Surrogate-model predictions

## TmMg(110)/Hf2N2S(01-11) junction
ML-estimated r²SCAN+rVV10 results
remark: this method failed a lab check: work of separation
work per unit area to separate the interface into two free surfaces: 2.03 J/m^2

## Pm-3m YbIn(110) on P42/nmc HfO2(001)
ML-estimated r²SCAN+rVV10 results
remark: this method failed a lab check: work of separation
work per unit area to separate the interface into two free surfaces: 1.51 J/m^2

## FeCo(110)/MoSe2(0001) junction
ML-estimated r²SCAN+rVV10 results
remark: this method failed a lab check: work of separation
work per unit area to separate the interface into two free surfaces: 1.31 J/m^2

## Co2Al9(001)/CoPt(001) junction
ML-estimated r²SCAN+rVV10 results
work per unit area to separate the interface into two free surfaces: 5.77 J/m^2

## ThIr5(0001)/MgAu(110) junction
ML-estimated r²SCAN+rVV10 results
work per unit area to separate the interface into two free surfaces: 3.54 J/m^2

## Fm-3m YH2(110) on Pnnm Pd2B(010)
ML-estimated r²SCAN+rVV10 results
work per unit area to separate the interface into two free surfaces: 2.42 J/m^2

## Ba2ZrS4(110)/NaYS2(0001) junction
ML-estimated r²SCAN+rVV10 results
work per unit area to separate the interface into two free surfaces: 0.3 J/m^2

## Fm-3m VH2(111) on P-3m1 Ta2C(0001)
ML-estimated r²SCAN+rVV10 results
work per unit area to separate the interface into two free surfaces: 5.02 J/m^2